formula & space group & functional & predicted electronic band gap [eV] \\
\hline
ZnMnCr4S8 & F-43m & ML-r2SCAN & 1.3 \\
Ba2CoP4 & Pmmm & ML-r2SCAN & 0.0 \\